ML estimates (not simulated directly).

With ML-DFT-r2SCAN, we obtain for YZr7Sc6C6N6 (space group F-43m) a dip position in the reflection spectrum of 532 nm. Calculations on TcFe2P (space group I-4) with ML-DFT-r2SCAN yield a volume-specific absorption cross-section σ$_{abs}$/V of a small sphere in H₂O (400–700 nm) of 12 μm²/μm³. With ML-r2SCAN+rVV10, we obtain for TlNa$_2$Br$_3$ (space group No. 115) a hole effective mass in the ab plane of 1.1 m_e. With ML-DFT-r2SCAN, we obtain for BaPb2BrF5 (space group P4/nmm) a c-axis hole mass m$_h$,c of 4 m_e. With ML-DFT-r2SCAN, we obtain for Sn$_4$AlIn$_4$ (space group No. 10) a volume-specific absorption cross-section σ$_{abs}$/V of a small sphere in H₂O (400–700 nm) of 4.5 μm²/μm³. Calculations on Ba$_3$C$_2$N$_4$ (space group No. 71) with ML-DFT-r2SCAN yield a T$_D$ of 285 K. Calculations on SrHgAl2Br8 (space group R-3) with ML-r2SCAN+rVV10 yield a valence band DOS mass of 12 m_e. With ML-DFT-r2SCAN, we obtain for the (001) surface of Ir$_2$W (space group No. 11) a direction-averaged surface stress (tensile positive) of 3.8 N/m.